Machine-learning estimates, not calculations

ML-predicted r2SCAN+rVV10 predicts that a cubic Ag(111)/cubic MgSc2S4(100) stack (remark: this method failed a lab check: work of separation) has a work of separation (WoS) of 0.77 J m⁻².
ML-predicted r2SCAN+rVV10 gives I41/amd WB(112) on Fd-3m LiGa(100) a work of separation (WoS) of 2.71 J m⁻².
ML-predicted r2SCAN+rVV10 gives a hexagonal Nb2GaC(10-10)/cubic LaZn(110) stack a work of separation (WoS) of 1.95 J m⁻².
ML-predicted r2SCAN+rVV10 gives Fm-3m SrCl2(110) on Pm-3m Ca3SnO(110) a work of separation (WoS) of 0.91 J m⁻².
ML-predicted r2SCAN+rVV10 predicts that I4/mcm Hf2Ge(112) on R-3m TlBiTe2(0001) (remark: this method failed a lab check: work of separation) has a work of separation (WoS) of 1.44 J m⁻².
ML-predicted r2SCAN+rVV10 predicts that a monoclinic NbSb2(10-1)/trigonal Ag2F(10-10) stack has a work of separation (WoS) of 1.1 J m⁻².
ML-predicted r2SCAN+rVV10 gives a rhombohedral Y2C(10-14)/hexagonal Ho(10-10) stack a work of separation (WoS) of 1.86 J m⁻².
ML-predicted r2SCAN+rVV10 predicts that a cubic K2S(111)/tetragonal HfO2(001) stack has a work of separation (WoS) of 0.3 J m⁻².
ML-predicted r2SCAN+rVV10 gives a hexagonal Co(0001)/hexagonal AlB2(10-12) stack a work of separation (WoS) of 3.84 J m⁻².
ML-predicted r2SCAN+rVV10 gives P63mc ZnS(10-10) [4H polytype] on Fm-3m Cs2PbCl6(111) a work of separation (WoS) of 0.46 J m⁻².
ML-predicted r2SCAN+rVV10 gives P6/mmm NdGa2(0001) on P41212 SiO2(101) (remark: this method failed a lab check: work of separation) a work of separation (WoS) of 2.78 J m⁻².
ML-predicted r2SCAN+rVV10 predicts that a cubic TiC(100)/tetragonal BaHCl(001) stack (remark: this method failed a lab check: work of separation) has a work of separation (WoS) of 0.47 J m⁻².
ML-predicted r2SCAN+rVV10 predicts that a cubic Cs(110)/cubic YNi2(110) stack has a work of separation (WoS) of 0.78 J m⁻².
ML-predicted r2SCAN+rVV10 gives a cubic Ge(110)/orthorhombic MgGeN2(010) stack a work of separation (WoS) of 1.92 J m⁻².
ML-predicted r2SCAN+rVV10 gives a hexagonal Co(0001)/hexagonal WB2(0001) stack a work of separation (WoS) of 5.36 J m⁻².
ML-predicted r2SCAN+rVV10 gives a hexagonal Cr2AlC(0001)/trigonal GaPO4(10-10) stack (remark: this method failed a lab check: work of separation) a work of separation (WoS) of 1.42 J m⁻².